Neural-network predictions (not simulated directly)

With ML-r²SCAN+rVV10 with HSE06 band edges, we obtain for Ag(111) on InTaO4(010) (wolframite structure) a barrier height ΦBn of 2.22 eV.
Calculations on Ni(001) on LiGaO2(010) (β-NaFeO2 structure) with ML-r²SCAN+rVV10 with HSE06 band edges yield a barrier height ΦBn of 1.61 eV.
With ML-r²SCAN+rVV10 with HSE06 band edges, we obtain for MgO(110) with a Cu(001) overlayer a barrier height ΦBn of 3.09 eV.
Calculations on CdF2(110) with a Ti(0001) overlayer with ML-r²SCAN+rVV10 with HSE06 band edges yield a barrier height ΦBn of 0.07 eV.
With ML-r²SCAN+rVV10 with HSE06 band edges, we obtain for Sc2Si2O7(111) with a Sb(0001) overlayer a barrier height ΦBn of 2.65 eV.
With ML-r²SCAN+rVV10 with HSE06 band edges, we obtain for Rh(111) on In2O3(110) (bixbyite structure) a barrier height ΦBn of 0.09 eV.
With ML-r²SCAN+rVV10 with HSE06 band edges, we obtain for MgCO3(10−14) with a CuAu(101) overlayer a barrier height ΦBn of 3.09 eV.
With ML-r²SCAN+rVV10 with HSE06 band edges, we obtain for La2O3(0001) with a Pb(001) overlayer a barrier height ΦBn of 2.27 eV.
With ML-r²SCAN+rVV10 with HSE06 band edges, we obtain for YVO4(110) with a Na(110) overlayer a barrier height ΦBn of 0.13 eV.
Calculations on Ir(001) on CaO(110) (rock salt structure) with ML-r²SCAN+rVV10 with HSE06 band edges yield a barrier height ΦBn of 2.49 eV.
With ML-r²SCAN+rVV10 with HSE06 band edges, we obtain for Cu(001) on MgSiN2(100) (β-NaFeO2 structure) a barrier height ΦBn of 3.26 eV.
Calculations on KBr(001) with a Bi(0001) overlayer with ML-r²SCAN+rVV10 with HSE06 band edges yield a barrier height ΦBn of 2.82 eV.
Calculations on MgCO3(10−14) with a La(111) overlayer with ML-r²SCAN+rVV10 with HSE06 band edges yield a barrier height ΦBn of 1.59 eV.
With ML-r²SCAN+rVV10 with HSE06 band edges, we obtain for Nb2O5(110) with a TiAl(101) overlayer a barrier height ΦBn of 0.30 eV.
Calculations on Zn(0001) on HfO2(001) (tetragonal zirconia structure) with ML-r²SCAN+rVV10 with HSE06 band edges yield a barrier height ΦBn of 1.29 eV.
With ML-r²SCAN+rVV10 with HSE06 band edges, we obtain for Pt(001) on La2SiO5(−101) (X1 oxyorthosilicate structure) a barrier height ΦBn of 3.66 eV.
With ML-r²SCAN+rVV10 with HSE06 band edges, we obtain for corundum-type In2O3(11−20) with an Al(111) overlayer a barrier height ΦBn of -0.73 eV.
Calculations on InTaO4(−111) with a CuZn(110) overlayer with ML-r²SCAN+rVV10 with HSE06 band edges yield a barrier height ΦBn of 1.96 eV.
Calculations on β-gallia-type Ga2O3(100) with a Sn(100) overlayer with ML-r²SCAN+rVV10 with HSE06 band edges yield a barrier height ΦBn of 0.50 eV.
With ML-r²SCAN+rVV10 with HSE06 band edges, we obtain for MgAl2O4(001) with an AgMg(110) overlayer a barrier height ΦBn of 2.50 eV.
Calculations on ThO2(110) with an Au(111) overlayer with ML-r²SCAN+rVV10 with HSE06 band edges yield a barrier height ΦBn of 4.31 eV.
With ML-r²SCAN+rVV10 with HSE06 band edges, we obtain for Rh(001) on Sn-ended CaSnO3(010) (orthorhombic perovskite structure) a barrier height ΦBn of 1.72 eV.
With ML-r²SCAN+rVV10 with HSE06 band edges, we obtain for LaInO3(010) with an Ir(001) overlayer a barrier height ΦBn of 1.97 eV.
Calculations on AlF3(10−10) with a NiAl(110) overlayer with ML-r²SCAN+rVV10 with HSE06 band edges yield a barrier height ΦBn of 2.52 eV.
With ML-r²SCAN+rVV10 with HSE06 band edges, we obtain for MgWO4(−111) with a RuAl(110) overlayer a barrier height ΦBn of 0.91 eV.
Calculations on LiF(001) with a Cd(0001) overlayer with ML-r²SCAN+rVV10 with HSE06 band edges yield a barrier height ΦBn of 5.93 eV.
With ML-r²SCAN+rVV10 with HSE06 band edges, we obtain for YTaO4(010) with a Cd(0001) overlayer a barrier height ΦBn of 0.96 eV.
With ML-r²SCAN+rVV10 with HSE06 band edges, we obtain for Nb2O5(100) with an Ag(111) overlayer a barrier height ΦBn of 0.28 eV.
Calculations on Pd(001) on YTaO4(010) (M′-fergusonite structure) with ML-r²SCAN+rVV10 with HSE06 band edges yield a barrier height ΦBn of 1.70 eV.
Calculations on GaPO4(01−12) with a Cu(111) overlayer with ML-r²SCAN+rVV10 with HSE06 band edges yield a barrier height ΦBn of 2.51 eV.
With ML-r²SCAN+rVV10 with HSE06 band edges, we obtain for LiYF4(112) with a Ru(0001) overlayer a barrier height ΦBn of 4.23 eV.
Calculations on LaInO3(001) with a Nb(110) overlayer with ML-r²SCAN+rVV10 with HSE06 band edges yield a barrier height ΦBn of 0.71 eV.